Estimates, from a fitted model

For each compound: ML-estimated fundamental gap [eV]; ML-estimated rigidity modulus [GPa]
RbCe0.95Nd0.05CdSe3 = 2.3, 13.5
CsTb9Mn6TeSe19 = 1.5, 22.2
Cu1.78Ag0.22ZnSnSe4 = 1.0, 24.1
In3.2Ga0.8Se3 = 0.9, 17.9
Sm0.1Gd1.9GeBr2 = 0.48, 18.7
La0.8Gd1.2CrSbO7 = 2.8, 75
Bi6 Ga2 S18 Zr3 = 1.4, 22.1
hexagonal Cd0.99Ni0.01S (P6_3mc) = 2.5, 17.2